Predictions of a model fitted to DFT for known or invented materials (not simulated directly)

When Fm$\bar{3}$m CoSi$_{2}$(110)/R$\bar{3}$m NaErS$_{2}$(10$\bar{1}$4) is calculated with ML-r2SCAN+rVV10, the interface dipole Δ is 1.40 eV.

We ran ML-r2SCAN+rVV10 on Pbcn W$_{2}$C(101)/F$\bar{4}$3m BeS(111)A, lattice match 2 and found that its interface dipole Δ is 0.24 eV.

We ran ML-r2SCAN+rVV10 on P63/mmc C(0001) on P21/c Mg3P2O8(011) and found that its interface dipole Δ is -0.13 eV.

We ran ML-r2SCAN+rVV10 on Pm$\bar{3}$m FeCo(110)/I$\bar{4}$2d CuGaS$_{2}$(103) and found that its interface dipole Δ is -0.13 eV.